Estimates for ideal, clean interfaces

{"formula": "Fddd TiSi2(010) on P63/mmc Lu(10-10)", "xc": "ML-estimated r²SCAN+rVV10", "interfacial work of separation [J/m²]": 3.2}